Surrogate-model predictions

wurtzite ZnO, vacancy of O next to interstitial Cl
functional: estimated HSE06
binding energy (positive if they attract) (between neutral defects): 0.83 eV

beta-Ga2O3 [C2/m], O on Ga's site next to interstitial C
functional: ML-predicted HSE06
remark: shallow levels aren't counted
transition level above valence band (-1/-2): 4.15 eV

hexagonal La2O3, Y at a site normally held by La immediately neighbouring W on the La sublattice
functional: estimated HSE06
remark: shallow levels aren't counted
ε(+1/0) referenced to the valence band edge: 4.28 eV

alpha-quartz SiO2 [P3221], complex of Na at a Si site and a N atom at an interstitial site
functional: ML-estimated HSE06
remark: shallow levels aren't counted
(+1/0) level measured from the valence band maximum: 1.82 eV

ordered crystalline IGZO [P2/m], migration of the vanadium interstitial, doubly positive
functional: ML-r2SCAN meta-GGA
migration barrier: 1.16 eV

polar orthorhombic HfO2, 1NN complex of Mg occupying one Hf site with a single P atom replacing Hf
functional: ML-predicted HSE06
reaction energy gain for Mg_Hf(-2) + P_Hf(-3) → Mg_Hf–P_Hf(-5): -0.43 eV

HfSiO4 [I41/amd], Cd on the Si sublattice in the first coordination shell of a single F interstitial
functional: surrogate HSE06
remark: shallow levels aren't counted
transition level for +2/+1 relative to the VBM: 0.06 eV

wurtzite GaN, aluminum atom occupying a gallium site paired with nitrogen in place of one gallium atom
functional: ML-estimated HSE06
charge-conserving binding energy for Al_Ga(0) + N_Ga(0) → Al_Ga–N_Ga(0): 0.21 eV

3C-SiC, 1NN complex of Mg at a site normally held by C with substitutional Nb on the Si site
functional: estimated HSE06
charge-neutral pair binding energy: 2.4 eV

Si2N2O [Cmc21], +3 state of As in interstitial configuration, orthorhombic
functional: ML-predicted HSE06
long-range migration barrier: 1.18 eV

wurtzite AlN, As_N-Re_Al pair
functional: surrogate HSE06
remark: shallow levels aren't counted
0/-1 thermodynamic level (from VBM): 4.52 eV

CdTe [F-43m], migration of interstitial Co, zinc-blende, charge +2
functional: ML-HSE06
migration barrier: 0.51 eV

cubic Y2O3, extra, interstitial sodium atom beside interstitial chlorine
functional: estimated HSE06
remark: shallow levels aren't counted
thermodynamic charge transition level (+1/0) from the valence band: 2.32 eV

rutile SnO2, +3 state of Fe interstitial
functional: surrogate r2SCAN
migration barrier: 0.56 eV

Hf0.5Zr0.5O2 in hafnia's polar orthorhombic form, with Hf and Zr in alternate (001) planes, P occupying one Hf site as a nearest neighbour of S occupying one O site
functional: ML-predicted HSE06
remark: shallow levels aren't counted
transition level above valence band (+7/+5): 0.86 eV

cuprite Cu2O, Ru_i(0)
functional: ML-predicted HSE06
migration enthalpy: 0.8 eV